Surrogate-model predictions

surrogate r2SCAN+rVV10 gives the MnSb (10-10) [P6_3/mmc]/ZnS (10-10) [P6_3mc] [4H polytype] interface (remark: this method failed a lab check: work of separation) a work of separation per unit area of 0.51 J/m2. surrogate r2SCAN+rVV10 predicts that Pb (111) bonded to N-terminated ε-Fe2N-structured Ta2N (11−21) (remark: this method has passed no lab check, and failed one on pairs that react) has an interface separation energy of 0.93 J/m2. surrogate r2SCAN+rVV10 gives the SrNb4O6 (001) [P4/mmm]/ZnSiAs2 (101) [I-42d] interface (remark: this method failed a lab check: work of separation) a work of separation per unit area of 0.92 J/m2. surrogate r2SCAN+rVV10 gives the Zr3Te (100) [I-4]/PrMg (110) [Pm-3m] interface a work of separation per unit area of 1.97 J/m2.